crystal; symmetry; method; result
YBiTe3; No. 2; ML-r²SCAN; shear modulus 11.5 GPa
K2BaPbO4; No. 8; ML-r²SCAN; electron effective mass 0.55 m_e